Estimates, from a fitted model

For each compound: ML-estimated lattice constant a [Å]; ML-estimated thermal expansion coefficient [10⁻⁶/K]
P4/n Re5Si9Pt5: 5.310 9.1
Nb3GaC (Pm-3m, No. 221): 4.429 7.3
DyScSb (F-43m, No. 216): 4.327 12.1
I4/mmm CeIr2Mg2: 5.589 11.4
P63/mmc Sn0.15Cs2.85AuO: 9.26 32.0
Cs3CaH5 (I4/mcm, No. 140): 7.19 24.5
Fd-3m Y2Pb2O7: 10.70 9.9
CuInSe1.09S0.91 (I-42d, No. 122): 5.605 8.8
P6/mmm TlIn2: 3.950 30.1
CuPdCr4Se8 (F-43m, No. 216): 10.42 9.8
Pb0.7Sn0.3Se0.51S0.49 (Fm-3m, No. 225): 5.526 20.9
F-43m MgCuSi: 6.307 14.6
Sc0.8Nb0.2Al3 (Pm-3m, No. 221): 4.324 15.0
I4/mmm Ga0.96Bi0.04: 8.15 20.1
Ba2Fe0.94Mn0.06WO6 (I4/mmm, No. 139): 6.93 10.2
Ga3Sb5Cl12 (R-3c, No. 167): 11.40 26.4
I4/mcm Mn4SiB2Mo: 5.379 10.9
I4/mmm BaEu1.81Fe0.19As2: 6.92 16.1
Fm-3m Cu0.95Be0.05: 6.238 16.2
Fm-3m Li2HfO3: 4.963 15.2
Ag3BiPb3As3O15 (P63/m, No. 176): 8.58 12.7
La21Co8Sn7C12 (Fm-3m, No. 225): 11.08 9.7
YCu2Ge2 (I4/mmm, No. 139): 4.035 14.5
Ba2Cu3As2O2 (I4/mmm, No. 139): 4.171 16.5
P321 Rb2Fe2Al2O7: 5.831 10.0
MgBaSb (F-43m, No. 216): 4.922 16.3
P3121 Ge0.95Si0.05O2: 5.190 8.8
LiCo0.91Rh0.09O2 (R-3m, No. 166): 2.871 12.5
CeIr4B4 (P42/n, No. 86): 7.76 6.8
Cu9.542Pd0.442Si0.6032Sn2.4128 (P63/m, No. 176): 7.84 17.7
P-3 BaCaV2Ag2O8: 5.735 11.3
LiN3(F2O) (P63/mcm, No. 193): 7.36 31.7